This document contains no calculations or measurements, only machine-learned estimates of what each named method would give. Some random noise has been added.

Within the ML-estimated r2SCAN approximation, the relaxed interfacial work of separation for Pd(111) deposited over 12.1 atoms/nm² of P on Hf-terminated SrHfO3(101) (orthorhombic perovskite structure) (remark: not checked against measurements) takes the value about 0.3 J/m².
The ML-estimated r2SCAN value of the work of separation after relaxation for the Pt(001)/O-terminated PdCoO2(0001) (delafossite structure) interface with Al at 0.45 monolayer coverage (remark: not checked against measurements) is 3.3 J/m².
In this work, the work of separation after relaxation for the Al(001)/HfSi2(111) (C49 structure) interface after the addition of an amount of B equivalent to 1/3 ML (remark: not checked against measurements) at the ML-estimated r2SCAN level is 1.8 J/m².
Estimated relaxed film-substrate work of separation for Sb(0001) in contact with Zr-terminated ZrB2(0001) (aluminium diboride structure) across an interface containing H at 6.7 atoms per nm² (remark: not checked against measurements) (ML-estimated r2SCAN): 0.85 J/m².
If you need the relaxed adhesion energy (work per area to split the interface, minimized over which surface keeps the impurity) for the TiN(001)/YTaO4(010) (M′-fergusonite structure) interface after the addition of O at an areal density of 2.5 nm^-2 (remark: this method failed a lab check: a work of adhesion's change between two substrates), ML-estimated r²SCAN+rVV10 gives about 1.0 J/m².
In the case of the CuZn(110)/CoSi(110) (FeSi structure) stack with P at a coverage of 0.39 ML between the layers (remark: this method has passed no lab check, and failed one on pairs that react), the work of separation after relaxation from ML-estimated r²SCAN+rVV10 is 1.6 J/m².
What does ML-estimated r²SCAN+rVV10 give for the relaxed film-substrate work of separation of the Cr(110)/Ta2O5(111) (B-type pentoxide structure) junction incorporating F at an areal density of 14.0 nm^-2 (remark: this method failed a lab check: a work of adhesion's change between two substrates)? about 0.4 J/m².
For the film-substrate work of separation (including relaxation, with the impurity remaining on the surface where it is more stable) of NiAl(110) in contact with Si-terminated Ti3SiC2(0001) (312 MAX structure) across an interface containing C at 10.1 atoms per nm² (remark: this method has passed no lab check, and failed one on pairs that react), ML-estimated r²SCAN+rVV10 yields 1.6 J/m².
For the relaxed work of adhesion for the Rh(001)/ThO2(111) (fluorite structure) interface after the addition of B at 7.4 atoms per nm² (remark: not checked against measurements), the ML-estimated r2SCAN value is 1.0 J/m².
This section concerns Be(0001) deposited over 4.8 Si atoms per square nanometre on Mo-terminated MoB2(0001) (rhombohedral MoB2 structure) (remark: this method has passed no lab check, and failed one on pairs that react), whose impurity-modified work of separation in ML-estimated r²SCAN+rVV10 is about 2.0 J/m².
